Wherever a method is named below, the value is a machine-learned estimate of what it would give, not a calculation or measurement. Some random noise has been added.

For the Al–W complex (Al$_{\mathrm{Ge}}$–W$_{\mathrm{i}}$) in zinc-blende SiGe (chemically ordered alloy), the binding energy (neutral defects, positive means attraction) expected from ML-estimated hybrid DFT (HSE06) is about 1.3 eV.
The binding energy E_b (positive if bound) for neutral pair from neutral constituents that ML-estimated hybrid DFT (HSE06) assigns to the In-Li pair (In_Ge–Liᵢ) in Ge is 1.2 eV.
Entry for diamond cubic Si containing an interstitial H atom attached to the vacancy-dopant cluster Sb3V (remark: all defects neutral): ML-estimated hybrid DFT (HSE06) interstitial trapping energy = about 2.54 eV.
Method: ML-estimated hybrid DFT (HSE06); property: E_bind (neutral defects, positive means attraction); structure: a pair made of Al replacing Si and Sc in an interstitial position in zinc-blende Si0.5Ge0.5 (long-range-ordered alloy); value: about 1.7 eV.
Within ML-estimated hybrid DFT (HSE06), the trap binding energy (last interstitial only, all species neutral, positive if trapped) for α-Ge containing the Ta interstitial attached to a vacancy decorated with three Be on adjacent substitutional sites comes to about 2.7 eV.
Going by ML-estimated hybrid DFT (HSE06), the E_b (positive = bound) for neutral defects for C on Si's site next to Co on Si's site in diamond cubic Si (Fd-3m) should be 0.05 eV.
Question: For a substitutional Br impurity at the Ge site paired with a substitutional C impurity at the Ge site in zinc-blende Si$_{0.5}$Ge$_{0.5}$ (an ordered alloy), what is the binding energy (positive if they attract) (between neutral defects) in ML-estimated hybrid DFT (HSE06)? Answer: 0.6 eV.
The ML-estimated hybrid DFT (HSE06) number for the capture energy (drop in energy on adding one neutral interstitial to the neutral cluster) of a vacancy with three In on neighbouring lattice sites in α-Ge after capturing one Cu atom in an interstitial position is 1.7 eV.
We consider Li on Ge's site next to interstitial B in diamond-cubic Ge (Fd-3m), for which the ML-estimated hybrid DFT (HSE06) pair binding energy (energy cost of separating the pair) for neutral pair from neutral constituents is 4.3 eV.
We report the ML-estimated hybrid DFT (HSE06) attachment energy (one extra neutral interstitial joining a neutral cluster, positive if bound) for Ge containing an extra S atom between lattice sites attached to the vacancy-dopant cluster SnV as about 2.4 eV.
When a pair made of the vanadium interstitial and a H substitutional in diamond-cubic germanium (#227) is treated with ML-estimated hybrid DFT (HSE06), the pairing energy for neutral pair from neutral constituents (energy released on pairing) is about 2.2 eV.
Note that the ML-estimated hybrid DFT (HSE06) association energy (neutral pair from neutral constituents, energy released on pairing) for the Y_Si-Cr_i complex in diamond cubic Si is about 2.27 eV.
For the binding energy (positive if they attract) (between neutral defects) for substitutional silicon adjacent to substitutional barium (SiGe–BaGe) in diamond-cubic Ge, the ML-estimated hybrid DFT (HSE06) value is 0.5 eV.
The ML-estimated hybrid DFT (HSE06) prediction for the binding energy (positive if they attract) (between neutral defects) of the (Br_{Ge} + Sr_{Ge}) complex in Ge is 3.28 eV.
